ML estimates (not calculations):

| crystal | space group | case | theory | remark | result |
|---|---|---|---|---|---|
| Ag | Fm-3m, no. 225 | dilute Co solute | ML-r2SCAN | - | heat of solution from its element 1.19 eV |
| Nb₃CrNiIrRu₃ | C2/m, no. 12 | - | ML-r2SCAN | - | plasma frequency 3.00 eV |
| Cd(0001) on LaScO3(001) (orthorhombic perovskite structure) | - | - | ML-r2SCAN+rVV10 with HSE06 band edges | - | electron barrier 2.39 eV |
| (0001) ScTiH₂ surface | R-3m, no. 166 | - | ML-RPBE | - | adsorption energy of OH by RPBE -2.05 eV |
| Fm-3m NaF(100) on Pmc21 AlInN2(010) [wurtzite (10-10)], fit 2 | - | - | ML-r2SCAN+rVV10 | this method failed a lab check | work of separation 0.64 J/m² |
| Ra₂LuPaO₆ | Fm-3m, no. 225 | Cl(O), growth conditions most conducive to defect formation | ML-r2SCAN with HSE06 band edges | further charges may be stable | formation energy with Fermi level in mid gap 1.20 eV |
| FeBiSb₂ | Immm, no. 71 | - | ML-r2SCAN+rVV10 | - | predicted band gap 0.00 eV |
| (110) Ba₂LaBiO₆ surface | I4/m, no. 87 | from the bulk band edges | ML-HSE06 | - | ionization potential 5.33 eV |